Crystal; Method; Electron barrier [eV]
Re (0001)/KMgF3 (110) interface; ML-r2SCAN+rVV10 with HSE06 band edges; 3.5
Ru (0001)/diamond-structured C (110) interface; ML-r2SCAN+rVV10 with HSE06 band edges; 4.2